Calculated results with some random noise added

Diffusion of interstitial Mn in zincblende boron nitride (#216) (q = 0, unpaired electrons: 1) was studied in approximate DFT-r2SCAN (remark: If the spin changes on the way, to 3 unpaired electrons, the barrier in r2SCAN could be as low as 1.60 eV; If the spin changes on the way, to 3 unpaired electrons, the barrier in HSE06 could be as low as 1.38 eV), where its migration barrier (in all three dimensions) equals 2.43 eV.